Machine-learning estimates, not calculations

At the ML-HSE06 level, a Mg–Cd defect pair (Mg_Si–Cd_Si) in zircon-type ZrSiO₄ (remark: shallow levels aren't counted) shows a (-1/-2) charge transition level above the VBM of 1.86 eV. At the estimated HSE06 level, As on Ga's site next to interstitial Be in wurtzite GaN (space group P63mc) (remark: shallow levels aren't counted) shows a (+4/+2) charge transition level above the VBM of 1.18 eV. At the estimated HSE06 level, a C–Ag defect pair (C_B–Ag_B) in BN (space group F4̄3m, No. 216) shows a pair binding energy (Ag_B′′ + C_B• → (Ag_B-C_B)′, positive = bound) of 1.94 eV. According to estimated HSE06, a C–Cu defect pair (Cᵢ–Cu_C) in 4H-SiC has a pair binding energy (neutral defects, positive = bound) of 3.47 eV. According to ML-predicted HSE06, a H–P defect pair (Hᵢ–P_Si) in α-quartz SiO₂ (space group P3₂21, No. 154) (remark: shallow levels aren't counted) has a (+2/0) charge transition level above the VBM of 3.31 eV. According to ML-predicted r2SCAN, Auᵢ migration in LiTaO₃ (space group R3c, No. 161) (rhombohedral, charge state +3) has a migration barrier of 2.04 eV. According to ML-estimated HSE06, a Be–Re defect pair (Beᵢ–Re_Hf) in HfO₂ (space group Pca2₁, No. 29) has a pair binding energy (Re_Hf′′′′′ + Beᵢ′′ → (Re_Hf-Beᵢ)′′′′′′′, positive = bound) of -0.16 eV. At the surrogate HSE06 level, Be on Al's site next to Sr on Al's site in alpha-Al2O3 (space group R-3c) shows a pair binding energy (Be_Al× + Sr_Al× → (Be_Al-Sr_Al)×, positive = bound) of 1.43 eV. At the ML-predicted HSE06 level, Moᵢ migration in SnO (space group P4/nmm, No. 129) (tetragonal, charge state +4) shows a migration barrier of 1.3 eV. At the ML-predicted HSE06 level, interstitial vanadium neighboring an Y dopant on an Al site in wurtzite AlN (space group P6₃mc, No. 186) shows a pair binding energy (Y_Al× + vanadiumᵢ× → (Y_Al-vanadiumᵢ)×, positive = bound) of 0.59 eV. At the ML-estimated HSE06 level, a Li–In defect pair (Li_Zr–In_Zr) in ordered Hf₀.₅Zr₀.₅O₂ (space group Pc, No. 7) (atomically ordered alloy) (remark: shallow levels aren't counted) shows a (-2/-4) charge transition level below the CBM of 3.64 eV. According to ML-predicted HSE06, Ag on Si's site next to a vacancy of Si in Si2N2O (space group Cmc21) (remark: shallow levels aren't counted) has a (-3/-4) charge transition level above the VBM of 4.21 eV.